{"formula": "MgSc13Cu10NiPd3", "sg": "Pm", "xc": "ML-r²SCAN", "plasma frequency [eV]": 3.2}
{"formula": "YbAs", "sg": "Fm-3m", "xc": "ML-r²SCAN", "plasma energy in r2SCAN [eV]": 2.9}